Surrogate-model predictions

Q: What does ML-predicted r2SCAN+rVV10 give for Rh2P(110) grown on CdZnTe2(100) [zincblende (110)] (remark: this method failed a lab check: work of separation)?
A: The work of separation is 1.31 J/m^2.